# A fitted model's guesses for known or invented materials (not first-principles results)

ML-r2SCAN+rVV10 gives Sc5Se4S (space group I4/mmm) a spectral position of the reflectivity minimum of 429 nm. ML-r2SCAN gives TiNi2Os (space group P4/mmm) a density of states at the Fermi level of 0.597 per eV per atom.